These calculated values have been blurred a little, so none is exact.

In this work, the valence offset (film less substrate) for rhombohedral GeTe(11-20) covered by SnSe2(0001) at the approximate r²SCAN+rVV10 with HSE06 band edges level is -0.44 eV.
This section concerns a Si(As)-V(B) pair in cubic boron arsenide (F-43m, cubic), whose binding energy (positive if they attract) (between neutral defects) in approximate HSE06 hybrid DFT is about 1.18 eV.
Modelling Ca2Pt3O8(0001) covered by Sc2O2S(0001) with approximate r²SCAN+rVV10 with HSE06 band edges, one finds that the valence offset (film less substrate) is about -0.89 eV.
The approximate HSE06 hybrid DFT data give the valence band offset (GaP less Si) for the GaP/Si(001) heterointerface as about -0.68 eV.
With approximate HSE06 hybrid DFT, the metastable transition level below conduction band (-5/-6) for a V(O)-V(Zr) pair in ordered Hf0.5Zr0.5O2 (Pc, monoclinic, long-range-ordered alloy) (remark: v_O–v_Zr(-6) may not be converged) is 0.30 eV.
What does approximate r2SCAN meta-GGA give for the activation energy of diffusion of diffusion of Ti-site Nb via Ti vacancies in hcp titanium? 2.67 eV.
The predicted upper bound on the migration barrier (in all three dimensions) for Al(i) diffusion in gallium(III) nitride (q=+3), using approximate r2SCAN meta-GGA, is 1.65 eV.
Checked the approximate r2SCAN meta-GGA unrelaxed work of separation for Al3Sb in contact with a-HfO2 (remark: a learned potential made the glass) and got 1.44 J/m².
Question: For V(Al) in aluminum nitride (remark: v_Al can rearrange into a lower defect), what is the transition level above valence band (-2/-3) in approximate PBE0? Answer: 2.98 eV.
This section concerns Se for Si in plane 3 (site 2, with 4 Si as neighbours) at a contact of amorphous Ti0.50Si0.50 on Si, sample 1, whose segregation energy from the bulk in approximate r²SCAN (Ansatz, unrelaxed) is -0.42 eV.
As for diffusion of Ru-site Cu via Ru vacancies in ruthenium metal, the vacancy formation energy with approximate r2SCAN meta-GGA comes out at about 2.7 eV.
The work of separation that approximate r²SCAN+rVV10 assigns to Sc2S3(001) with a BaNb2O6(010) overlayer is about 1.20 J/m².
The migration barrier (within the (0 0 1) plane) for diffusion of O-site S via O vacancies in rutile germania (q=+2), according to approximate r2SCAN meta-GGA, is about 2.3 eV.
Method: approximate PBE0; property: transition level above valence band (+4/+3); structure: C on La's site in hexagonal La2O3 (P-3m1) (remark: C_La can rearrange into a lower defect; the host may rearrange around C_La(+3)); value: about 1.20 eV.
For the unrelaxed work of separation of the RhTe2/1L MoS2 junction, approximate r²SCAN+rVV10 yields about 0.51 J/m².
The value we adopt for the approximate r2SCAN meta-GGA energy relative to the main interface site (as an interstitial, in the interior of Si) of Cl_i at the Ge/Si(110) heterointerface (1.59 × 10¹⁴ atoms per square centimeter) (remark: another sort of site lies lower) is 0.13 eV.
The approximate r2SCAN meta-GGA result for the segregation energy per defect of a Σ9(221) grain boundary in Cu with substitutional S at the loose site is about -0.38 eV.
In the approximate r2SCAN meta-GGA description of a substitutional Mg impurity (Al or Ga site) at the Al0.25Ga0.75N/GaN(0001) interface (2.85 × 10¹⁴ atoms per square centimeter), the segregation energy (from the interior of GaN) is about 0.01 eV.
